ML-r2SCAN with HSE06 band edges gives a Sr substitutional on Zn in orthorhombic ZnHgS$_{2}$ (Pmn2$_{1}$) (optimal growth conditions for forming the defect) (remark: further charges may be stable) a defect formation enthalpy with the Fermi energy at midgap of 1.11 eV.
ML-r2SCAN with HSE06 band edges gives a C substitutional on O in cubic SrO (Fm$\bar{3}$m) (optimal growth conditions for forming the defect) (remark: further charges may be stable) a defect formation enthalpy with the Fermi energy at midgap of 3.24 eV.
ML-r2SCAN with HSE06 band edges gives a Te substitutional on Sb in cubic RuNbSb (F$\bar{4}$3m) (optimal growth conditions for forming the defect) (remark: further charges may be stable) a defect formation enthalpy with the Fermi energy at midgap of -0.13 eV.
ML-r2SCAN with HSE06 band edges predicts that interstitial Mg in antifluorite Mg$_{2}$C (optimal growth conditions for forming the defect) (remark: further charges may be stable) has a defect formation enthalpy with the Fermi energy at midgap of 2.78 eV.
ML-r2SCAN with HSE06 band edges predicts that a Si-on-Zn antisite defect in monoclinic ZnSiAsP (Cc) (optimal growth conditions for forming the defect) (remark: further charges may be stable) has a defect formation enthalpy with the Fermi energy at midgap of 1.34 eV.
an ML model of the study of a defect (r2SCAN, against HSE06's band edges) predicts that an interstitial H atom in Zn$_{2}$SiO$_{4}$-IV (remark: further charges may be stable) has a defect formation energy (DFE) with E$_{F}$ at the center of the band gap, under defect-favoring growth conditions of 0.34 eV.
an ML model of the study of a defect (r2SCAN, against HSE06's band edges) gives an interstitial O atom in tetragonal SnCdCo$_{2}$SeS$_{3}$ (I4/mmm) (remark: further charges may be stable) a defect formation energy (DFE) with E$_{F}$ at the center of the band gap, under defect-favoring growth conditions of 1.38 eV.
ML-r2SCAN with HSE06 band edges predicts that a Ba substitutional on P in monoclinic Ag$_{2}$P$_{3}$ (C2/m) (optimal growth conditions for forming the defect) (remark: further charges may be stable) has a defect formation enthalpy with the Fermi energy at midgap of 3.23 eV.
ML-r2SCAN with HSE06 band edges predicts that a Sr-on-Hg antisite defect in tetragonal SnHgSr$_{2}$S$_{4}$ (I$\bar{4}$2m) (optimal growth conditions for forming the defect) (remark: further charges may be stable) has a defect formation enthalpy with the Fermi energy at midgap of 1.02 eV.
ML-r2SCAN with HSE06 band edges predicts that a H vacancy defect in monoclinic HCuCO$_{3}$ (P2$_{1}$/c) (optimal growth conditions for forming the defect) (remark: further charges may be stable) has a defect formation enthalpy with the Fermi energy at midgap of -0.35 eV.
an ML model of the study of a defect (r2SCAN, against HSE06's band edges) predicts that an interstitial H atom in hexagonal CdSe (P6$_{3}$mc) (remark: further charges may be stable) has a defect formation energy (DFE) with E$_{F}$ at the center of the band gap, under defect-favoring growth conditions of 1.42 eV.
ML-r2SCAN+rVV10 with HSE06 band edges predicts that an As substitutional on Se in monoclinic Y$_{2}$TeSe$_{2}$ (Pc) (optimal growth conditions for forming the defect) (remark: further charges may be stable) has a defect formation enthalpy with the Fermi energy at midgap of 0.77 eV.
ML-r2SCAN with HSE06 band edges gives interstitial O in orthorhombic FeLi$_{3}$Na$_{2}$O$_{4}$ (Pnnm) (optimal growth conditions for forming the defect) (remark: further charges may be stable) a defect formation enthalpy with the Fermi energy at midgap of 1.55 eV.
ML-r2SCAN with HSE06 band edges gives a Sn substitutional on O in triclinic Bi$_{4}$P$_{2}$O$_{11}$ (P$\bar{1}$) (optimal growth conditions for forming the defect) (remark: further charges may be stable) a defect formation enthalpy with the Fermi energy at midgap of 4.07 eV.
ML-r2SCAN+rVV10 with HSE06 band edges gives B on S's site in AsS (Pbcn) (in the growth that favours it most) (remark: further charges may be stable) a defect formation enthalpy with the Fermi energy at midgap of 2.32 eV.
an ML model of the study of a defect (r2SCAN, against HSE06's band edges) gives an interstitial Sc atom in rankinite (Ca$_{3}$Si$_{2}$O$_{7}$) (remark: further charges may be stable) a defect formation energy (DFE) with E$_{F}$ at the center of the band gap, under defect-favoring growth conditions of 0.97 eV.